{"formula": "orthorhombic Ca₁₂Zn₉Cu₂Ag₄Ru₆", "sg": "Pmma, orthorhombic", "xc": "ML-r2SCAN meta-GGA", "ε2 at 0.75 eV excluding the intraband (Drude) term": 47.5}
{"formula": "monoclinic TlCeP₂Se₆", "sg": "P2₁/c, monoclinic", "xc": "ML-r2SCAN+rVV10", "Debye-averaged speed of sound [km/s]": 1.70}
{"formula": "Pt7Al", "sg": "Fm-3m", "xc": "ML-r2SCAN meta-GGA", "L*": 86.2}
{"formula": "orthorhombic Ta₃FeOsW₃O₁₆", "sg": "Cmmm, orthorhombic", "xc": "ML-r2SCAN+U", "Young's modulus E [GPa]": 263}
{"formula": "orthorhombic Ba₃SrCa₆Ni₈B₂", "sg": "Amm2, orthorhombic", "xc": "ML-r2SCAN meta-GGA", "ε2 at 5 eV excluding the intraband (Drude) term": 2.79}
{"formula": "Ga4Sb2Bi3", "sg": "C2/m", "xc": "ML-r2SCAN+rVV10", "volume-normalized absorption cross section of a small nanosphere in water (400–700 nm) [μm²/μm³]": 8.58}
{"formula": "Mo2Te3", "sg": "P3m1", "xc": "ML-r2SCAN+rVV10", "lowest volume plasmon energy Ep [eV]": 19.5}
{"formula": "monoclinic Rb₈Li₈Mg₇CoO₁₆", "sg": "Cm, monoclinic", "xc": "ML-r2SCAN meta-GGA", "maximum local magnetic moment [μ_B]": 2.41}
{"formula": "tetragonal Zr₅Ge₂BiSbMo", "sg": "P4/mmm, tetragonal", "xc": "ML-r2SCAN meta-GGA", "dielectric loss factor ε″ at 633 nm wavelength": 21.0}
{"formula": "Ba3(BO3)As", "sg": "P63/mmc", "case": "Fe on B's site, in the growth that favours it most", "xc": "ML-r2SCAN with HSE06 band edges", "remark": "further charges may be stable", "ΔEf(q = 0) with the Fermi energy at the VBM [eV]": 1.07}
{"formula": "(1 0 0)-oriented cubic Mn₂Fe₂O₇ surface", "sg": "Fd3̄m, cubic", "case": "from the bulk band edges", "xc": "ML-r2SCAN meta-GGA", "electron affinity χ [eV]": 5.65}
{"formula": "Mn2GaAl3O8", "sg": "R-3m", "xc": "ML-HSE06 hybrid DFT", "predicted Eg^dir [eV]": 4.21}